Machine-learning estimates, not calculations

Within estimated r2SCAN+rVV10, R-3m Bi4Se3(0001) on C2/m SrBi2O4(100) (remark: this method failed a lab check: work of separation) is found to have a work of interfacial separation of 0.26 J/m². Within estimated r2SCAN+rVV10, tetragonal BiOI(001) on top of tetragonal BaMoO₄(001) is found to have a work of interfacial separation of 0.32 J/m². Within estimated r2SCAN+rVV10, SiC(110) [F4̄3m] on top of fluorite CaF₂(110) is found to have a work of interfacial separation of 1.28 J/m². Within estimated r2SCAN+rVV10, SiO₂(100) [P4₁2₁2] on top of cubic Rb₂O(110) is found to have a work of interfacial separation of 3.62 J/m².